Learned estimates of DFT results (not calculations)

crystal  symmetry  system  method  remark  result
Fe$_{2}$Pb$_{2}$O$_{5}$S$_{2}$  I4/mmm  -  ML-r2SCAN meta-GGA  -  conduction-band effective mass 4 m_e
amorphous Cu69Ta24Ba7 oxide  -  -  ML-r2SCAN meta-GGA  a learned potential made the glass  ε$_{s}$ 16
braunite Mn$_{7}$SiO$_{12}$  -  -  ML-r2SCAN+U  -  modulus of rigidity (G) 68 GPa
Mg3Au5  Cmmm  (221) surface  ML-RPBE  -  surface energy γ 0.6 J/m²
C$_{6}$H$_{10}$O$_{3}$N$_{2}$·H$_{2}$O  P1  -  ML-r2SCAN+rVV10  -  formation energy per atom -0.5 eV atom⁻¹
monolayer antimonene on Ir(111)  -  -  ML-r2SCAN+rVV10 with HSE06 band edges  this method failed a lab check  Schottky barrier height for electrons 1.0 eV
HfSeI  R3  -  ML-r2SCAN meta-GGA  -  bulk resistivity at room temperature 121 μΩ-cm
NbZr$_{6}$N$_{7}$  R$\bar{3}$  -  ML-r2SCAN meta-GGA  -  plasma energy ħω_p 6.4 eV
Ga$_{2}$Zn$_{4}$NaB$_{8}$O$_{18}$I$_{3}$  P4$_{2}$nm  -  ML-r2SCAN meta-GGA  -  static dielectric constant 7
Cu$_{2}$PPdPb$_{6}$Se$_{2}$Br$_{11}$  P3m1  -  ML-HSE06 hybrid DFT  -  estimated band gap E$_{g}$ 1.4 eV
In(101) on a PbWO$_{4}$(101) substrate  -  -  ML-r2SCAN+rVV10  this method failed a lab check  ideal work of separation (W$_{sep}$) 0.4 J/m²
Ni$_{4}$ThLaB$_{4}$  P4/mmm  -  ML-r2SCAN, quasi-harmonic to first order  -  r2SCAN-calculated average linear thermal expansivity at T = 300 K 9 10⁻⁶/K